{"formula": "cubic As1 La4 P11 Ra1", "sg": "Pa-3, cubic", "case": "(201) face", "xc": "ML-RPBE", "E_ads(O) from RPBE [eV]": -0.72}
{"formula": "monoclinic Al2 Ba1 Pt2", "sg": "P2_1/c, monoclinic", "case": "neutral V_Pt center, Pt-rich conditions", "xc": "ML-r²SCAN", "ΔEf [eV]": 2.82}
{"formula": "amorphous silicon aluminum lanthanum oxynitride (Al/(Si+Al+La) = 0.13, La/(Si+Al+La) = 0.1, N/(N+O) = 0.36)", "xc": "ML-HSE06", "remark": "a learned potential made the glass", "predicted Eg including tail states [eV]": 4.45}
{"formula": "tetragonal Al1 Rh5 Sn2", "sg": "I4/mcm, tetragonal", "case": "(110) face", "xc": "ML-r²SCAN", "surface energy per unit area [J/m²]": 1.73}